Estimated by a model fitted to DFT

Within surrogate r²SCAN+rVV10, Zr (0001)/BiTaO4 (010) (remark: this method failed a lab check: work of separation) is found to have an interfacial work of separation of 2.2 J/m².